Neural-network predictions for possibly hypothetical materials (not simulated directly).

We ran ML-r²SCAN with HSE06 band edges on H on the O site in rhombohedral BaZrO3 (R-3c, rhombohedral) (remark: further charges may be stable) and found that its (+1/0) defect level above the top of the valence band is 4.56 eV.
We ran ML-PBEsol on tetragonal Mg4Nb13Ir4W (P4, tetragonal) and found that its G is 71 GPa.
When tetragonal K17SrMg9OF35 (I4mm, tetragonal) is calculated with ML-r2SCAN, the hole effective mass mh* is 9.0 m_0.
When orthorhombic Ho2FeN4 (Ibam, orthorhombic) is calculated with ML-r2SCAN, the G is 77 GPa.
We ran ML-r2SCAN on tetragonal Co2B (I4/mcm, tetragonal) and found that its G is 134 GPa.
When amorphous Se32Hf27Co23Ti18 oxide is calculated with ML-r²SCAN+rVV10 (remark: a learned potential made the glass), the Young modulus is 77 GPa.
We ran ML-r2SCAN on a (11-3) slab of monoclinic Pu3Am4UI16 (Pc, monoclinic) and found that its ionisation energy is 4.08 eV.
We ran ML-r²SCAN+rVV10 on amorphous Mg26.5Al23.5O26.5N23.5 (remark: a learned potential made the glass) and found that its Young modulus is 153 GPa.
We ran ML-r2SCAN on TiV2Al (P42/mmc) and found that its ωp is 2.34 eV.
When orthorhombic C4H8Cl3MnN (Cmc21, orthorhombic) is calculated with ML-r²SCAN+rVV10, the me* is 16.2 m_0.
When F-43m BN(110) contacted by C2/m Nb6C5(021) is calculated with ML-r²SCAN+rVV10 with HSE06 band edges (remark: this method failed a lab check), the n-type SBH is 2.75 eV.
We ran ML-r²SCAN+rVV10 with HSE06 band edges on Fm-3m Co2MnGa(100) on Fm-3m KI(100) (remark: this method failed a lab check) and found that its n-type SBH is 1.29 eV.
We ran ML-evGW0 on LiSi2N3 (Cmc21) and found that its predicted energy band gap is 7.72 eV.
We ran ML-r2SCAN on amorphous cobalt-aluminum-tantalum-nickel (50 at.% Co, 28 at.% Al, 11 at.% Ta and 11 at.% Ni) (remark: a learned potential made the glass) and found that its formation energy per atom is -0.15 eV per atom.
When a neutral missing Na atom in hexagonal NaGeAs (P63mc, hexagonal) (μ_Na at the Na-rich limit) is calculated with ML-r2SCAN, the E_f is 1.30 eV.
We ran ML-r²SCAN+rVV10 and HSE06 on hexagonal Eu4OCl6 (P63mc, hexagonal) and found that its low-frequency dielectric constant is 8.3.
We ran ML-HSE06 on CuIr2Te4 (Fd-3m) and found that its predicted energy band gap is 0.00 eV.
When orthorhombic La14Tb12Sb3N2 (Pmmn, orthorhombic) is calculated with ML-r2SCAN, the ωp is 1.69 eV.
When Rb3KPo2 (P-4m2) is calculated with ML-r²SCAN+rVV10, the me* is 0.265 m_0.
We ran ML-RPBE on a (101) slab of tetragonal TlInO2 (I4/mcm, tetragonal) and found that its energy of hydrogen adsorption with the revised Perdew–Burke–Ernzerhof (RPBE) functional is 0.01 eV.
When hexagonal Cs2PdO3 (P63cm, hexagonal) is calculated with ML-r2SCAN, the average LTC at 300 K excluding isotope scattering, from r2SCAN Boltzmann transport calculations is 2.39 W/mK.
When Fm-3m Ir(100) on I41/amd HfSiO4(100) is calculated with ML-r²SCAN+rVV10 with HSE06 band edges (remark: this method failed a lab check), the n-type SBH is 3.19 eV.
We ran ML-r²SCAN+rVV10 on cubic PdSe2 and found that its ωp is 3.63 eV.
When amorphous WLa is calculated with ML-r2SCAN (remark: a learned potential made the glass), the formation energy per atom is 0.37 eV per atom.
When amorphous germanium-silicon-arsenic-sulfur (15 at.% Ge, 6 at.% Si, 23 at.% As and 56 at.% S) is calculated with ML-r²SCAN+D3 (remark: a learned potential made the glass), the predicted band gap (tail states excluded) is 2.13 eV.
When W(110) on AlF3(11−20) (rhombohedral trifluoride structure) is calculated with ML-r²SCAN+rVV10 (remark: this method failed a lab check), the ideal work of separation (W_sep) is 0.64 J m-2.
When the P41212 TeO2(100)/Pm-3m CsCl(110) heterojunction is calculated with ML-r²SCAN+rVV10 with HSE06 band edges, the valence-band edge of TeO2 above that of CsCl is 0.41 eV.
We ran ML-r²SCAN with HSE06 band edges on Al on the Zn site in monoclinic ordered ZnSiAs0.5P1.5 (C2, monoclinic) (optimal growth conditions for forming the defect) (remark: further charges may be stable) and found that its formation energy (EF = Eg/2) is 0.24 eV.
We ran ML-HSE06 with spin–orbit coupling on the junction between InxGa1−xAs (x = 0.25) and Al0.6875Ga0.3125As0.875P0.125, (001) orientation, at the in-plane lattice constant of GaAs0.5625P0.4375 (remark: this method failed a lab check) and found that its valence-band edge of In0.25Ga0.75As above that of Al0.6875Ga0.3125As0.875P0.125 is 0.58 eV.
We ran ML-r2SCAN on a neutral missing Hf atom in tetragonal Hf4CuAs (P4/mcc, tetragonal) (μ_Hf at the Hf-rich limit) and found that its E_f is 2.96 eV.
When Ni on the In site in tetragonal AgCd2InS4 (I-42m, tetragonal) (optimal growth conditions for forming the defect) is calculated with ML-r²SCAN+rVV10 with HSE06 band edges (remark: further charges may be stable), the formation energy (EF = Eg/2) is 1.11 eV.
When amorphous Hf-Sr-Si-O (cation ratio Hf:Sr:Si = 67:24:9) is calculated with ML-r²SCAN+rVV10 (remark: a learned potential made the glass), the gravimetric density is 7.51 g/cm^3.